Neural-network predictions for real and hypothetical materials (not simulated directly).

When the (112) surface of YCuO3 (Pnma) is calculated with ML-RPBE, the adsorption energy of O by RPBE is 2.45 eV.
We ran ML-DFT (r2SCAN) on In2Zn(SeO4)2(TeO3)2 (P-1) and found that its static dielectric constant is 10.0.
We ran ML-DFT (r2SCAN) on BaSr₂Mg₄Zn₂P₆ (Amm2) and found that its electronic permittivity by r2SCAN is 7.88.
We ran ML-DFT (r2SCAN) on AcDy₂AgSO₄ (C2) and found that its shear modulus is 46.9 GPa.
We ran ML-r2SCAN+U on Ni₇(TeO₃)₆Cl₂ (R3̄) and found that its mean electron effective mass is 7.9 electron masses.
When the (110) facet of MnB₁₂ (Fm3̄m) is calculated with ML-DFT (r2SCAN), the work function is 4.59 eV.
When the NbSe₂(0001) [P6₃/mmc]/ZnSe(110) [F4̄3m] interface, coincidence cell 2 is calculated with ML-r2SCAN+rVV10 with HSE06 band edges (remark: this method failed a lab check), the electron barrier is 1.78 eV.
When Y₃AsIn₃Si₂ (P6̄2m) is calculated with ML-DFT (r2SCAN), the predicted band gap is 0.00 eV.
When monolayer WSe2 on Sc(0001) is calculated with ML-r2SCAN+rVV10 with HSE06 band edges (remark: this method failed a lab check), the electron barrier is 0.69 eV.
When La₆BeFe₁₂Ge₅Sb₁₇ (P1) is calculated with ML-DFT (r2SCAN), the bulk modulus is 70 GPa.
When Ba₂Be₂SiGeS₈ (P1̄) is calculated with ML-r2SCAN+rVV10, the formation energy is -1.37 eV per atom.
When Y₂Pd₂Sn (Cmmm) is calculated with ML-DFT-PBEsol, the bulk modulus is 94 GPa.